A fitted model's guesses for known or invented materials (not calculations)

Q: What does ML-r2SCAN+U give for PbYNiO₄ [Pnma, no. 62]?
A: The density is 7.41 g/cm³.

Task: estimate the ML-r2SCAN meta-GGA result for CaSc₂In [Immm, no. 71].
Answer: volume 26.3 Å³/atom

Task: estimate the ML-r2SCAN+rVV10 and r2SCAN result for Ag₂SrSnS₄ [I4̄2m, no. 121].
Answer: largest longitudinal d 9.5 pC/N

Task: estimate the ML-r2SCAN meta-GGA result for ScTiNb₅ZnNiRu₇ [Cmmm, no. 65].
Answer: spin polarisation at Fermi level 15 %

Task: estimate the ML-HSE06 hybrid DFT result for Mg on Cu's site in CuGa2VN4 [Pmn21] (remark: further charges may be stable).
Answer: transition level below conduction band (+1/0) 0.24 eV

Task: estimate the ML-r2SCAN+rVV10 result for MgSc₂S₄ (110) with a Pd (110) overlayer.
Answer: shortest distance across 2.26 Å

Q: What does ML-r2SCAN meta-GGA give for Ca₂LaTaP₄ [Pmn2₁, no. 31]?
A: The vibrational free energy (200 K) is 17.1 meV/atom.

Q: What does ML-r2SCAN+rVV10 give for FeIn₃Ga₈Sb₁₂ [P1, no. 1]?
A: The magnetisation is 0.000 T.

Task: estimate the ML-r2SCAN+D4 result for Y₆In₅Ni₂Au₂ [P3̄m1, no. 164].
Answer: states at Fermi level 0.538 per eV per atom

Q: What does ML-r2SCAN shifted to the HSE06 gap give for MgScRhO₄ [Imma, no. 74]?
A: The birefringence at 589 nm is 0.101.

Task: estimate the ML-r2SCAN meta-GGA result for the (0001) surface of BaTiGe3O9 [P-6c2].
Answer: estimated gap at face 1.38 eV

Task: estimate the ML-r2SCAN meta-GGA result for Mg₄Pt₂CrGe [P6̄m2, no. 187].
Answer: elastic constant (C13) 44 GPa

Task: estimate the ML-r2SCAN+rVV10 result for Sc₂ZrSe₄ [C2/m, no. 12].
Answer: Young's modulus 100 GPa

Q: What does ML-r2SCAN meta-GGA give for Yb3Ir3O11 [Pn-3]?
A: The hydrostatic bulk modulus is 192 GPa.

Q: What does ML-r2SCAN meta-GGA give for LaIO₄ [I4₁/a, no. 88] (temp. 300 K)?
A: The lattice thermal conductivity is 2.20 W/(m K).

Q: What does ML-r2SCAN+U give for Cr(SO4)F [P-1] (at 300 K)?
A: The frequency below which heat is carried (50%) is 74.4 cm-1.